compound  space group  case  functional  remark  result
tetragonal MgIn2CuPt2Zr3  I-4m2  -  ML-r2SCAN meta-GGA  -  predicted band gap 0.00 eV
cubic strontium bismuth oxide Sr2BiO  Fd-3m  -  ML-r2SCAN+rVV10  -  bulk modulus 46.7 GPa
monoclinic K2Sb4Se7  C2/c  -  ML-HSE06+D3  -  energy of formation -0.57 eV/atom
86.4TiO2·6.8La2O3·6.8Nb2O5 glass  -  -  ML-r2SCAN+rVV10  a learned potential made the glass  formation energy -3.33 eV/atom
BL ZnI2 (SG #166)  -  -  ML-r2SCAN+rVV10  this method failed a lab check  work of separation 0.189 J/m²
hexagonal intermetallic PdCu2Zn6  P-62m  V_Cu^×, Cu-rich  ML-r2SCAN meta-GGA  -  defect formation energy 0.48 eV
Si69C7N18H6 glass (density 2.535 g/cm³)  -  -  ML-r2SCAN+rVV10  a learned potential made the glass  Young's modulus 148 GPa
Fd-3m Si(100) on P-3m1 CaMg2Bi2(10-11)  -  -  ML-r2SCAN+rVV10  this method failed a lab check  work of separation 1.05 J/m²